Estimates, from a fitted model

For each compound: ML-estimated shear modulus [gigapascals]; ML-estimated T_m [kelvin]; ML-estimated formation enthalpy [eV/atom]; ML-estimated compression modulus [GPa]; ML-estimated thermal conductivity [W m⁻¹ K⁻¹]
CeSb3Zn, 30.7 1260 -0.66 60 1.8
Ni3.04Al0.8536In0.0264Ta0.08, 81 1537 -0.39 182 21
B2Ni3Ru, 103 1509 -0.28 254 17
BeGa2O4, 107 1906 -2.52 210 13
GeLaMo, 39.6 1736 -0.55 76 3.5
LiSb, 14.7 800 -0.44 28.8 6.8
Li2Zn2SiO5, 45.3 1603 -2.44 98 5.8
Ge2O7Sm2, 57 1765 -2.91 139 2.6
Ba2NiP2, 24.8 1439 -1.03 47.0 5.0
BaHBrO4, 16.3 856 -1.27 33.4 1.2
GaOsSr2, 14.8 1201 -0.23 36.0 7.5
Mg0.24Ca0.56Al0.1Li0.1B2, 94 1948 -0.37 114 24
Mg0.04Pd0.96, 47.2 1787 -0.07 185 57
Cd2O5Se, 24.1 1211 -1.20 67 2.5
EuI2O6, 22.8 978 -1.32 46.2 2.0
CuSr2, 7.8 798 -0.05 18.4 27
Al2Cr, 64 1515 -0.16 110 13
C2SiZr3, 123 2744 -1.01 174 28
Nb3.7Pt0.3, 53 2179 -0.13 196 26
V0.25Ta0.75, 59 2536 -0.02 186 26
MgCuBr4, 9.1 676 -1.11 15.7 1.3
AlC4GeSc6, 86 2184 -0.81 123 13
Al2BaDy2O7, 96 2055 -3.66 162 2.9
BeN2, 98 1230 -0.39 121 46
Al0.48Mn1.52Pb3, 20.0 758 0.02 48.0 5.8
Zr0.95Y0.05O1.971, 86 2568 -3.81 184 4.7
Ba0.99Zn0.01F2, 25.1 1582 -4.17 57 5.3
Cu3Ge4, 44.0 720 -0.01 100 38
Zn0.53Cd0.47S, 24.1 1613 -0.90 68 5.8
CMn2Sn, 56 1416 -0.10 118 13
In0.57Ga0.43As0.2P0.8, 39.0 1287 -0.41 74 7.5
Zn2Si0.92Sn0.08GeAs4, 42.0 1168 -0.23 73 6.3